A fitted model's guesses for known or invented materials (not first-principles results).

When antisite Zn on the Se sublattice (Zn_Se) in Sr₄Mg₉Zn₃Se₁₆ (space group P1) is calculated with ML-DD-RSH-CAM (remark: further charges may be stable), the (1+/0) donor level above the valence band is 2.60 eV.

When Sr₃Sn₂Bi₄ (space group C2/c) is calculated with ML-r2SCAN+rVV10, the Drude plasma frequency is 1.08 eV.

We ran ML-r2SCAN meta-GGA on Ga₄OTa₃ (space group P4̄3m) and found that its modulus of rigidity is 52 GPa.

When MgZn2P2 (space group P-3m1) is calculated with ML-HSE06 with spin-orbit coupling, the estimated band gap E_g is 1.28 eV.

When PtRhTeC₆ (space group Imma) is calculated with ML-HSE06 hybrid DFT, the estimated band gap E_g is 0.00 eV.

When glassy HfNbTaON (12.9 at.% Hf, 10 at.% Nb, 9.4 at.% Ta, 54.1 at.% O and 13.5 at.% N) is calculated with ML-r2SCAN with HSE06's shift (remark: a learned potential made the glass; this method failed a lab check), the estimated optical band gap E_g from the Tauc plot is 3.53 eV.

When Be₃AlRhC₃ (space group P1) is calculated with ML-r2SCAN meta-GGA, the clamped-ion permittivity ε_∞ computed with the r2SCAN functional is 13.6.

We ran ML-r2SCAN meta-GGA on hydrogen in aluminum at 400 K and found that its grain boundary segregation free energy is -0.23 eV.

When amorphous Ta52Zr25Bi23 oxide is calculated with ML-r2SCAN+rVV10 (remark: a learned potential made the glass), the gravimetric density is 7.53 g/cm3.

We ran ML-DD-RSH-CAM on Cd on Te's site in MgCd3Te4 (space group I-42m) (remark: further charges may be stable) and found that its acceptor ionization energy (0/1-) is 2.20 eV.

When Ti9Ru15Ge8 (space group Amm2) is calculated with ML-r2SCAN meta-GGA, the ρ(300 K) is 72 μΩ cm.

When glassy aluminum silicon oxide (Al₀.₈₆Si₀.₁₄O₁.₅₇) is calculated with ML-r2SCAN with HSE06's shift (remark: a learned potential made the glass; this method failed a lab check), the estimated optical band gap E_g from the Tauc plot is 5.73 eV.